Rough figures, taken from calculations and perturbed at random

formula & case & theory & result \\
\hline
monoclinic HfO2 & Cu interstitial beside a Sc_Hf substitution & approximate HSE06 & pair binding energy at total charge 0 0.44 eV \\
baddeleyite (ZrO2) & complex of germanium at a zirconium site and substitutional scandium on the zirconium sublattice & approximate HSE06 & association energy for Ge_Zr(0) + Sc_Zr(-1) → Ge_Zr–Sc_Zr(-1) 0.01 eV \\